# Approximate values from a learned model for possibly hypothetical materials

| crystal | theory | remark | n-SBH [eV] |
|---|---|---|---|
| 1L-MoTe₂ on an In(101) electrode | ML-r²SCAN+rVV10 with HSE06 band edges | this method failed a lab check | 0.36 |
| monolayer HfS2 on Ag(100) | ML-r²SCAN+rVV10 with HSE06 band edges | this method failed a lab check | 0.25 |
| 1L-WSi₂N₄ on a graphite electrode | ML-r²SCAN+rVV10 with HSE06 band edges | this method failed a lab check | 1.62 |
| 1L-MoSi₂N₄ on a NbN(100) electrode | ML-r²SCAN+rVV10 with HSE06 band edges | this method failed a lab check | -0.15 |
| 1L-WSSe (Se side down) on a PdBi₂ electrode | ML-r²SCAN+rVV10 with HSE06 band edges | this method failed a lab check | 0.66 |
| monolayer SnSe2 on 1T-TaS2 | ML-r²SCAN+rVV10 with HSE06 band edges | this method failed a lab check | 0.29 |
| 1L-MoSSe (S side down) on an Au(111) electrode | ML-r²SCAN+rVV10 with HSE06 band edges | this method failed a lab check | 0.44 |
| 1L-PdSe₂ on a Pd(111) electrode | ML-r²SCAN+rVV10 with HSE06 band edges | this method failed a lab check | 1.03 |
| 1L-MoTe₂ on a PtTe electrode | ML-r²SCAN+rVV10 with HSE06 band edges | this method failed a lab check | 0.96 |
| 1L-PdSe₂ on a PtTe₂ electrode | ML-r²SCAN+rVV10 with HSE06 band edges | this method failed a lab check | 0.77 |
| 1L-PtS₂ on an Al(110) electrode | ML-r²SCAN+rVV10 with HSE06 band edges | this method failed a lab check | 0.97 |
| monolayer ZrNCl on Ir(110) | ML-r²SCAN+rVV10 with HSE06 band edges | this method failed a lab check | 0.12 |
| 1L-BiOBr on a Ta₂Se electrode | ML-r²SCAN+rVV10 with HSE06 band edges | this method failed a lab check | -0.41 |
| 1L-PbI₂ on a ZrSiS electrode | ML-r²SCAN+rVV10 with HSE06 band edges | this method failed a lab check | 0.59 |
| 1L-GeS on a Pd(100) electrode | ML-r²SCAN+rVV10 with HSE06 band edges | this method failed a lab check | 0.99 |
| 1L-HfS₂ on a Cd(101̄0) electrode | ML-r²SCAN+rVV10 with HSE06 band edges | this method failed a lab check | 0.25 |